Compound; Symmetry; System; Method; Remark; Result
Fe2Se; Cmcm; (010) surface; ML-RPBE; -; ΔE_H (RPBE) 0.55 eV
a-Y0.7P0.3O1.8–MoS2 monolayer interface; -; -; ML-r2SCAN with hybrid band edges; "a learned potential made the glass; this method failed a lab check"; CBO (Y0.7P0.3O1.8 relative to MoS2) 3.51 eV
a-P0.77Y0.23O0.639N1.088; -; -; ML-r²SCAN; a learned potential made the glass; dielectric constant κ (static) 10.2
Sr3Zr3NpN8; R-3m; -; ML-r²SCAN; -; average electron effective mass 0.64 m₀
Mg2MoO5; P21/m; (001) surface; ML-r²SCAN; -; E_vac − E_VBM 7.79 eV
Ni2Si(001) [Pnma]/HfO2(110) [Pca2_1]; -; -; ML-r2SCAN+rVV10 with HSE06 band edges; this method failed a lab check; n-type Schottky barrier 2.07 eV
LiBiUS4; Imma; -; ML-r2SCAN+rVV10 and HSE06; -; static dielectric constant κ 18.6
amorphous Mg51Si44Ti5 oxynitride with 26% N; -; -; ML-r²SCAN; a learned potential made the glass; ΔE_form -2.43 eV/atom
Mn12Te2As3Rh2Pb4; P4/mbm; -; ML-GGA-PBEsol; -; estimated energy gap 0.00 eV
Cs2NpO2Br4; C2/m; -; ML-HSE; -; estimated energy gap 2.90 eV
amorphous Ag29Te41O30; -; -; ML-r2SCAN+rVV10; a learned potential made the glass; Young's modulus 34.5 GPa
LiAgCdGa2S5; C222; Ho on Ag's site; an ML model of the study of a defect (r2SCAN+rVV10, against HSE06's band edges); further charges may be stable; defect formation energy for a midgap Fermi level, minimized over the allowed atomic chemical potentials 1.71 eV
interface of Ba0.5Pb0.5Hf0.75Ti0.25O3 with KTaO3 on PbZr0.5Sn0.5O3(001); -; -; an ML model of a dielectric-dependent hybrid with spin–orbit coupling; this method failed a lab check; conduction band offset of KTaO3 with respect to Ba0.5Pb0.5Hf0.75Ti0.25O3 -0.71 eV
BiGaIr2S6; P2_1/m; substitutional Si impurity at the Ga site, in the growth environment that most promotes this defect; ML-r2SCAN with HSE06 band edges; further charges may be stable; energy of defect formation with the Fermi level at the gap centre 0.66 eV
interface of K0.5Ag0.5Ta0.75Nb0.25O3 with LaLuxY1−xO3 (x = 0.75) on LaScO3(001); -; -; an ML model of a dielectric-dependent hybrid with spin–orbit coupling; this method failed a lab check; conduction band offset of LaLu0.75Y0.25O3 with respect to K0.5Ag0.5Ta0.75Nb0.25O3 3.44 eV
amorphous As30Se10S60; -; -; an ML model of a learned potential; -; mass density 2.95 g/cc
La2MnNi4BiSb5; C2; -; ML-r²SCAN; -; bulk modulus B0 86 GPa
interface of ZnxCd1−xSe (x = 0.3125) with ZnxMg1−xSe (x = 0.375) on InP(110); -; -; ML-HSE06 with spin–orbit coupling; this method failed a lab check; conduction band offset of Zn0.375Mg0.625Se with respect to Zn0.3125Cd0.6875Se 0.76 eV
Cr2Rh2C; R-3m; Rh and Cr on each other's sites, charge: 0; ML-r²SCAN; -; ΔE for site exchange of a nearby atom pair 1.31 eV
Sc2MoN2; Pnma; -; ML-r2SCAN+rVV10; -; estimated energy gap 0.00 eV
interface of β-AlGaO3 with β-Al0.5In0.25Ga1.25O3 on β-AlIn0.25Ga0.75O3(010); -; -; an ML model of a dielectric-dependent hybrid with spin–orbit coupling; this method failed a lab check; valence band offset of β-AlGaO3 with respect to β-Al0.5In0.25Ga1.25O3 -0.12 eV
interface of KxNa1−xTaO3 (x = 0.5) with BaxPb1−xHfO3 (x = 0.5) on SrZr0.5Ti0.5O3(001); -; -; an ML model of a dielectric-dependent hybrid with spin–orbit coupling; this method failed a lab check; valence band offset of K0.5Na0.5TaO3 with respect to Ba0.5Pb0.5HfO3 -0.68 eV
film of PbI2(0001) [P6_3mc] [4H polytype] on TaON(100) [P2_1/c]; -; -; ML-r2SCAN+rVV10; this method failed a lab check; interfacial work of separation 0.26 J/m^2
a-P38C28Mo26H8 (2.817 g/cc); -; -; ML-r²SCAN; a learned potential made the glass; dielectric constant κ (static) 17.2
Sc3InAl2; P4/mmm; (212) surface; ML-r²SCAN; -; work function Φ 3.73 eV
BeIn2Te4; I-4; Te migration by the interstitial mechanism, path: the easiest; ML-r2SCAN+rVV10 on a learned potential's paths; -; E_mig 0.37 eV
Ag2HgGeS4; I-42m; Hg on the Ag site; ML-r2SCAN with HSE06 band edges; further charges may be stable; (1+/0) thermodynamic transition level above the valence band edge 1.17 eV
amorphous 44GeO2-32WO3-24SnO2 (mol%); -; -; ML-r2SCAN+rVV10; a learned potential made the glass; per-atom formation energy -1.87 eV/atom
Pd15Zn4In; P4/mmm; -; ML-r²SCAN; -; Drude plasma energy ħΩ_p 5.05 eV
Ti3SiC2 contact to BeTe(001); -; -; ML-r²SCAN; -; specific interface energy γi -0.68 J/m^2
Li4Hg2P2Se; P-3m1; at a temperature of 300 K; ML-r2SCAN+rVV10; -; phonon thermal conductivity of the isotopically pure crystal 1.66 W m⁻¹ K⁻¹
C18H18InNO; P-1; -; ML-HSE; -; estimated energy gap 3.46 eV